Surrogate-model predictions

| Crystal | Symmetry | Case | Functional | Remark | Result |
|---|---|---|---|---|---|
| 4H-SiC | P63mc | As_Si-Mn_i complex | ML-HSE06 | shallow levels aren't counted | thermodynamic +2/+1 level above the valence band 1.52 eV |
| monoclinic HfO2 | P21/c | Ni on Hf's site next to W on Hf's site | ML-estimated HSE06 | - | binding energy for Ni_Hf(0) + W_Hf(+2) → Ni_Hf–W_Hf(+2) 0.2 eV |